Approximate values from a learned model for known or invented materials (not simulated directly)

Q: What does ML-r2SCAN give for YbRhAl₄ in Pmma, orthorhombic?
A: The rms Fermi velocity is 3.8 ×10⁵ m/s.

Task: estimate the ML-r2SCAN result for TmV6Ba6 in P6/mmm.
Answer: interband ε2 (3 eV) 10

Q: What does ML-r2SCAN+rVV10 give for a (001)-oriented (H₃O)CdCl₃ surface in Pnma, orthorhombic (from the bulk band edges)?
A: The electron affinity is 3.4 eV.

Task: estimate the ML-r2SCAN, against HSE06's band edges result for an As dopant on a Se site (As_Se) in Ag₃NbSe₂Te₂ in Pmn2₁, orthorhombic.
Answer: defect's deepest level, from the nearer band edge 0.42 eV